Compound, Space group, Case, Functional, Remark, Result
crystalline NbTaN2 on ZrO2, -, -, ML-r2SCAN, a learned potential made the glass; this method failed a lab check, effective work function 3.89 eV
GeOI2, Pca21, I on O's site, ML-HSE06, further charges may be stable, transition level above valence band (+1/0) 1.58 eV
CuAlO2(01−12) covered by Hf(0001), -, -, ML-r2SCAN+rVV10, this method failed a lab check, work of separation 2.70 J/m²
WSn2O6, Pbca, -, ML-r2SCAN+U, -, hole mass 2.86 m_e
SrBiO5Ta, "Cm, #8", -, ML-r2SCAN, -, static dielectric constant 31.9
LaSeF(10-12) on a Ta4AlC3(0001) substrate, -, -, ML-r2SCAN+rVV10, this method failed a lab check, work of separation 1.82 J/m²
IrO2 on Ge(110), -, -, ML-r2SCAN with HSE06 band edges, this method failed a lab check, electron barrier 0.44 eV
ScGdRb2S4, "P-3m1, #164", -, ML-r2SCAN, -, static dielectric constant 12.7